Estimates, from a fitted model

For each compound: ML-estimated formation enthalpy [eV atom⁻¹]; ML-estimated total thermal conductivity [W/(m K)]
Sm₂ReH₃ is -0.53 5.2
AlAgS4C is -0.47 1.0
Zr₈C₇ is -1.07 38
NiB₇ is -0.12 46
Ba₂P is -0.95 3.2
Co₂FeP is -0.41 10
MgNb is 0.06 33
Na₆Hf₂O₇ is -2.64 3.4
Na₂CoB₅O₁₀ is -2.44 3.7
Co₁₂N₅ is 0.02 3.8
Sr₄Be₂SiO₈ is -3.24 1.8
BaTaAlO₅ is -3.33 2.3
Zr₄SiS₆O₂₈ is -2.32 3.8
YbHO (R3̄m, #166) is -2.17 3.8
Sm₀.₇₅Pr₀.₂₅CoO₂.₉₈₂ (Pnma, #62) is -2.60 3.3
Co₆NiNb₂S₆O₉ is -1.37 3.1
LaCd₃I₉ is -0.97 0.41
NaTb₆GeNO₁₀ is -3.24 2.0
GaBi₃S₆ is -0.46 0.66
Rb3Dy2Cl9 is -2.51 0.9
Eu3AlCoRu6 is -0.21 9
H₂SeO₃ is -0.89 1.8
TaAu₁.₆₄Ni₀.₃₆ is -0.15 12
NdCd3 (Pm-3m) is -0.35 27
K₂ReH₆ is -0.21 2.3
RbIO2 is -1.08 1.3
K₄Hf₅S₁₂ is -1.81 2.1
Ni6B is -0.15 44
MnCo₂Pb is 0.02 28
ZrW₃Se₃S₅ is -0.93 9
Sc₅Pd₂ is -0.60 2.0
Sc₃Al₅Se₁₂ is -1.40 1.7